Output of a DFT surrogate for possibly hypothetical materials (not simulated directly).

| crystal | method | remark | work of separation [J/m²] |
|---|---|---|---|
| calcium (001)/Sr-terminated SrVO3 (001) | ML-r²SCAN+rVV10 | this method failed a lab check | 1.28 |
| Os(0001) on MgF2(100) (rutile structure) | ML-r²SCAN+rVV10 | this method failed a lab check | 0.45 |
| cobalt (0001)/vanadium carbide (001) | ML-r²SCAN+rVV10 | this method failed a lab check | 3.18 |
| Sn(100) on GaPO4(01−12) (berlinite structure) | ML-r²SCAN+rVV10 | this method failed a lab check | 0.50 |
| barium (110)/calcium carbonate (10−14) | ML-r²SCAN+rVV10 | this method failed a lab check | 0.60 |
| silver (001)/lead(II) oxide (001) | ML-r²SCAN+rVV10 | this method failed a lab check | 0.57 |
| strontium (001)/lithium phosphate (010) | ML-r²SCAN+rVV10 | this method failed a lab check | 0.40 |
| cerium (111)/calcium oxide (001) | ML-r²SCAN+rVV10 | this method failed a lab check | 0.92 |
| cerium (111)/palladium silicide (0001) | ML-r²SCAN+rVV10 | this method failed a lab check | 3.10 |
| iridium (001)/Si-terminated trivanadium silicide (111) | ML-r²SCAN+rVV10 | this method failed a lab check | 5.52 |
| zinc (0001)/B-terminated dimolybdenum boride (001) | ML-r²SCAN+rVV10 | this method failed a lab check | 2.18 |
| cadmium (0001)/zirconium silicate (100) | ML-r²SCAN+rVV10 | this method failed a lab check | 0.50 |
| Cu3Au(111) on ZrO2(−111) (baddeleyite structure) | ML-r²SCAN+rVV10 | this method failed a lab check | 0.92 |
| cobalt aluminide (110)/rock salt-type tantalum nitride (110) | ML-r²SCAN+rVV10 | this method failed a lab check | 3.75 |
| strontium (111)/tungsten dioxide (100) | ML-r²SCAN+rVV10 | this method failed a lab check | 2.07 |
| CuPd(110) on NaTaO3(010) (orthorhombic perovskite structure) | ML-r²SCAN+rVV10 | this method failed a lab check | 0.71 |
| CoAl(110) on B-ended TiB2(0001) (aluminium diboride structure) | ML-r²SCAN+rVV10 | this method failed a lab check | 4.61 |
| titanium (0001)/sodium tantalate (001) | ML-r²SCAN+rVV10 | this method failed a lab check | 2.77 |
| cobalt (0001)/iridium oxide (110) | ML-r²SCAN+rVV10 | this method failed a lab check | 2.90 |
| rhodium (111)/TaN-terminated ditantalum nitride (11−21) | ML-r²SCAN+rVV10 | this method failed a lab check | 5.09 |
| copper (001)/calcium carbonate (10−14) | ML-r²SCAN+rVV10 | this method failed a lab check | 0.63 |
| copper (001)/vanadium nitride (001) | ML-r²SCAN+rVV10 | this method failed a lab check | 1.88 |
| CuAu (101)/lithium fluoride (110) | ML-r²SCAN+rVV10 | this method failed a lab check | 0.52 |
| indium (101)/molybdenum dioxide (010) | ML-r²SCAN+rVV10 | this method failed a lab check | 0.69 |
| lithium (110)/La-terminated lanthanum oxyorthosilicate (010) | ML-r²SCAN+rVV10 | this method failed a lab check | 1.00 |
| cadmium (0001)/Mg-terminated potassium magnesium fluoride (001) | ML-r²SCAN+rVV10 | this method failed a lab check | 0.37 |
| rhodium (111)/calcium fluoride (110) | ML-r²SCAN+rVV10 | this method failed a lab check | 0.62 |
| sodium (110)/Ca-terminated calcium stannate (010) | ML-r²SCAN+rVV10 | this method failed a lab check | 0.60 |
| titanium nitride (001)/potassium bromide (001) | ML-r²SCAN+rVV10 | this method failed a lab check | 0.32 |
| niobium (110)/Sr-terminated SrVO3 (001) | ML-r²SCAN+rVV10 | this method failed a lab check | 1.51 |
| indium (101)/YLF (112) | ML-r²SCAN+rVV10 | this method failed a lab check | 0.28 |
| iron (110)/pentatitanium trisilicide (10−10) | ML-r²SCAN+rVV10 | this method failed a lab check | 4.28 |